ML-r2SCAN+rVV10, averaged at 300 K predicts that tetragonal Ag$_2$CdGeS$_4$ (space group I$\bar{4}$2m) has a direction-averaged hole mass of 0.98 mₑ.
ML-r2SCAN+U predicts that orthorhombic CuTi$_2$O$_5$ (space group Cmcm) has a valence-band hole effective mass of 4.4 mₑ.
ML-r2SCAN predicts that triclinic CaAs$_2$Ir$_2$F$_{18}$ (space group P1) has a valence-band hole effective mass of 39 mₑ.
ML-r2SCAN+rVV10 gives MgHfBr6 (space group P-31c) a valence-band hole effective mass of 2.55 mₑ.